At the ML-r2SCAN+rVV10 level, CaI2 (I4_1/acd) shows a predicted bandgap of 4.04 eV.
At the ML-r2SCAN+rVV10 level, Mg3ZnTe4 (P2_1/m) shows a predicted bandgap of 2.44 eV.